triclinic C<sub>26</sub>H<sub>34</sub>N<sub>4</sub>O<sub>10</sub> (P-1, #2) / ML-r2SCAN+rVV10 shifted to the HSE06 gap / estimated blueshift of the absorption onset from the bandgap 0.056 eV
triclinic C<sub>22</sub>H<sub>28</sub>Br<sub>6</sub>O<sub>2</sub>Sn<sub>2</sub> (P-1, #2) / ML-r2SCAN+rVV10 shifted to the HSE06 gap / estimated blueshift of the absorption onset from the bandgap 0.093 eV
orthorhombic SnCl<sub>4</sub> (Ccce, #68) / ML-r2SCAN+rVV10 shifted to the HSE06 gap / estimated blueshift of the absorption onset from the bandgap 0.121 eV
BaCSbH6Br3 (Pm) / ML-r2SCAN shifted to the HSE06 gap with spin–orbit coupling / estimated blueshift of the absorption onset from the bandgap 0.070 eV